Estimated by a model fitted to DFT

Calculations on the post-perovskite CaPtO3(001)/cubic RbCl(100) interface with ML-predicted r2SCAN+rVV10 yield an interface separation energy of 0.71 J/m2.
Calculations on the cubic LaZn(110)/PbFCl-type LaSF(001) interface with ML-predicted r2SCAN+rVV10 (remark: this method failed a lab check: work of separation) yield an interface separation energy of 1.11 J/m2.
With ML-predicted r2SCAN+rVV10, we obtain for the cubic HfN(100)/rhombohedral Bi2GeTe4(0001) interface (remark: this method failed a lab check: work of separation) an interface separation energy of 1.12 J/m2.
With ML-predicted r2SCAN+rVV10, we obtain for the NiGe(111) (MnP type)/NiAl(110) interface (remark: this method has passed no lab check, and failed one on pairs that react) a work of interfacial separation per unit area of 2.62 J/m2.
With ML-predicted r2SCAN+rVV10, we obtain for the KMgF3(110) (cubic perovskite type)/Mg(0001) interface (remark: this method failed a lab check: a work of adhesion's change between two substrates) a work of interfacial separation per unit area of 0.53 J/m2.
With ML-predicted r2SCAN+rVV10, we obtain for the cubic PbS(100)/rock-salt LiI(100) interface an interface separation energy of 0.49 J/m2.
Calculations on the orthorhombic ZrSi(010)/fcc Au(100) interface with ML-predicted r2SCAN+rVV10 yield an interface separation energy of 2.8 J/m2.
With ML-predicted r2SCAN+rVV10, we obtain for the C15 MgCu2(100)/hexagonal TaB2(10-12) interface an interface separation energy of 3.4 J/m2.
With ML-predicted r2SCAN+rVV10, we obtain for the tetragonal SrS2(112)/cubic ScF3(100) interface an interface separation energy of 0.99 J/m2.
With ML-predicted r2SCAN+rVV10, we obtain for the tetragonal TaO2(100)/orthorhombic NbB(001) interface an interface separation energy of 2.17 J/m2.
With ML-predicted r2SCAN+rVV10, we obtain for the NiGe(111) (MnP type)/Mo(110) interface (remark: this method has passed no lab check, and failed one on pairs that react) a work of interfacial separation per unit area of 4.13 J/m2.
With ML-predicted r2SCAN+rVV10, we obtain for the BN(0001) (layered boron nitride structure)/Pd(001) interface (remark: this method failed its lab check) a work of interfacial separation per unit area of 0.6 J/m2.
With ML-predicted r2SCAN+rVV10, we obtain for the cubic K2O(110)/tetragonal CuGaS2(110) interface an interface separation energy of 1.36 J/m2.
Calculations on the YTaO4(010) (M′-fergusonite type)/Rh(111) interface with ML-predicted r2SCAN+rVV10 (remark: this method failed a lab check: a work of adhesion's change between two substrates) yield a work of interfacial separation per unit area of 0.96 J/m2.
With ML-predicted r2SCAN+rVV10, we obtain for the ZrSi2-type HfGe2(021)/orthorhombic Ag2O3(110) interface (remark: this method failed a lab check: work of separation) an interface separation energy of 5.58 J/m2.
Calculations on the rock-salt NaH(100)/trigonal Cs2PtC2(11-20) interface with ML-predicted r2SCAN+rVV10 yield an interface separation energy of 0.38 J/m2.
With ML-predicted r2SCAN+rVV10, we obtain for the tetragonal Hf5Te4(110)/tetragonal Pd4S(110) interface an interface separation energy of 2.55 J/m2.
With ML-predicted r2SCAN+rVV10, we obtain for the cubic TmAu(100)/orthorhombic Sr3GeO(010) interface (remark: this method failed a lab check: work of separation) an interface separation energy of 1.68 J/m2.
With ML-predicted r2SCAN+rVV10, we obtain for the hexagonal HfB2(0001)/tetragonal CoSn2(100) interface an interface separation energy of 3.04 J/m2.
Calculations on the WC-type ZrTe(10-10)/trigonal CaMg2As2(0001) interface with ML-predicted r2SCAN+rVV10 (remark: this method failed a lab check: work of separation) yield an interface separation energy of 0.53 J/m2.
Calculations on P6/mmm ZrB2(0001) on Imm2 Cu2GeTe3(101) with ML-predicted r2SCAN+rVV10 yield an interface separation energy of 2.86 J/m2.
Calculations on P4mm BaTiO3(100) on P4/nmm LaSF(101) with ML-predicted r2SCAN+rVV10 yield an interface separation energy of 1.21 J/m2.
With ML-predicted r2SCAN+rVV10, we obtain for the cubic RbBr(110)/orthorhombic HfGeTe4(010) interface an interface separation energy of 0.18 J/m2.
Calculations on P4/nmm ZrSiSe(001) on Im-3m Nb(100) with ML-predicted r2SCAN+rVV10 yield an interface separation energy of 2.12 J/m2.
Calculations on the orthorhombic YFeO3(001)/cubic La2Hf2O7(110) interface with ML-predicted r2SCAN+rVV10 yield an interface separation energy of 1.26 J/m2.
With ML-predicted r2SCAN+rVV10, we obtain for the AlB2-type YbSi2(11-21)/monoclinic Cu2GeSe3(010) interface (remark: this method failed a lab check: work of separation) an interface separation energy of 1.33 J/m2.
Calculations on the 1T-PtTe2(0001)/fcc Pd(111) interface with ML-predicted r2SCAN+rVV10 yield an interface separation energy of 2.1 J/m2.
With ML-predicted r2SCAN+rVV10, we obtain for the tetragonal HfH2(101)/orthorhombic Bi2TeO6(010) interface (remark: this method failed a lab check: work of separation) an interface separation energy of 3.44 J/m2.
Calculations on F-43m CuI(110) on Pnma GeS(001) with ML-predicted r2SCAN+rVV10 yield an interface separation energy of 0.27 J/m2.
With ML-predicted r2SCAN+rVV10, we obtain for the fluorite-type NiSi2(111)/L12 NbIr3(100) interface an interface separation energy of 4.56 J/m2.
With ML-predicted r2SCAN+rVV10, we obtain for the cubic Ti2C(111)/trigonal SnS2(0001) interface (remark: this method failed a lab check: work of separation) an interface separation energy of 4.15 J/m2.
With ML-predicted r2SCAN+rVV10, we obtain for the cubic PbS(100)/trigonal SrZn2As2(10-11) interface an interface separation energy of 0.74 J/m2.